K7Nb3O15 (space group P1) by ML-DFT-r2SCAN => Poisson ratio (ν) 0.306
orthorhombic Ti4MoRu3 intermetallic (space group Pmmm) by ML-DFT-r2SCAN => Poisson ratio (ν) 0.305